Estimated by a model fitted to DFT

* Pm-3m ScPt3(110) on P6222 NbSi2(0001): ML-predicted r2SCAN+rVV10 ideal work of separation (W_sep) 4.85 J m-2
* P42/mnm MoO2(100) on I4/mmm Sr2TiO4(001): ML-predicted r2SCAN+rVV10 (remark: this method failed a lab check: work of separation) ideal work of separation (W_sep) 0.8 J m-2
* HfO2 (001) [Pbca]/cubic CaO (100): ML-predicted r2SCAN+rVV10 ideal work of separation (W_sep) 1.44 J m-2
* cubic Pd16S7 (110)/orthorhombic Cu2SnTe3 (010): ML-predicted r2SCAN+rVV10 ideal work of separation (W_sep) 1.62 J m-2
* hexagonal PrBr3 (10-11)/monoclinic HfS3 (001): ML-predicted r2SCAN+rVV10 ideal work of separation (W_sep) 0.18 J m-2
* tetragonal Zr2Ni (211)/CrB-type TaB (010): ML-predicted r2SCAN+rVV10 ideal work of separation (W_sep) 4.71 J m-2
* Heusler Co2FeGa (100)/orthorhombic SiS2 (010): ML-predicted r2SCAN+rVV10 (remark: this method failed a lab check: work of separation) ideal work of separation (W_sep) 1.53 J m-2
* monoclinic TaSe3 (10-1)/cubic GaN (111)B: ML-predicted r2SCAN+rVV10 (remark: this method failed a lab check: work of separation) ideal work of separation (W_sep) 0.5 J m-2
* cubic Co2MnSi (111)/cubic LaNi2 (111): ML-predicted r2SCAN+rVV10 ideal work of separation (W_sep) 3.16 J m-2
* K (110) deposited on rock salt-structured ZrC (110): ML-predicted r2SCAN+rVV10 (remark: this method has passed no lab check, and failed one on pairs that react) separation work 0.97 J m-2
* cubic AlAs (110)/orthorhombic KNbO3 (010): ML-predicted r2SCAN+rVV10 ideal work of separation (W_sep) 1.43 J m-2
* Pb (001) deposited on rock salt-structured CaO (001): ML-predicted r2SCAN+rVV10 (remark: this method failed a lab check: a work of adhesion's change between two substrates) separation work 0.43 J m-2
* cubic ZrN (100)/orthorhombic K2PtS2 (001): ML-predicted r2SCAN+rVV10 (remark: this method failed a lab check: work of separation) ideal work of separation (W_sep) 0.55 J m-2
* Re (0001) deposited on antifluorite-structured Li2O (111): ML-predicted r2SCAN+rVV10 (remark: this method failed a lab check: a work of adhesion's change between two substrates) separation work 0.65 J m-2
* tetragonal TiAl3 (101)/orthorhombic Rb2S3 (110): ML-predicted r2SCAN+rVV10 (remark: this method failed a lab check: work of separation) ideal work of separation (W_sep) 1.56 J m-2
* β′-TaRu (111)/hexagonal SrAgP (0001): ML-predicted r2SCAN+rVV10 (remark: this method failed a lab check: work of separation) ideal work of separation (W_sep) 3.41 J m-2